Surrogate-model predictions

4H-SiC, zirconium on the silicon site next to bismuth on the carbon site | ML-estimated HSE06 | binding energy (positive if they attract) (Bi_C(0) + Zr_Si(0) → Bi_C–Zr_Si(0)): 0.81 eV
wurtzite GaN (P63mc), interstitial chlorine next to boron on the gallium site | ML-predicted HSE06 | binding energy (positive if they attract) (B_Ga(0) + Cl_i(-1) → B_Ga–Cl_i(-1)): 1.03 eV
rhombohedral YOF, migration of the phosphorus interstitial, charge state +1 | ML-r²SCAN | migration barrier: 1.16 eV
monoclinic HfO2, lanthanum on the hafnium site next to copper on the hafnium site | ML-estimated HSE06 | binding energy (positive if they attract) (Cu_Hf(+1) + La_Hf(0) → Cu_Hf–La_Hf(+1)): 1.31 eV
bixbyite In2O3, interstitial sodium next to tellurium on the oxygen site | ML-predicted HSE06 (remark: shallow levels aren't counted) | transition level below conduction band (+3/+1): 1.59 eV
α-quartz SiO2 (P3221), oxygen self-interstitial next to interstitial sodium | ML-HSE06 (remark: shallow levels aren't counted) | transition level above valence band (0/-1): 3.26 eV
monoclinic ZrO2 (P21/c), beryllium on the zirconium site next to barium on the zirconium site | ML-HSE06 | binding energy (positive if they attract) (Ba_Zr(-2) + Be_Zr(-2) → Ba_Zr–Be_Zr(-4)): 0.28 eV
cuprite Cu2O, migration of the silicon interstitial, charge state +4 | ML-r²SCAN | migration barrier: 0.97 eV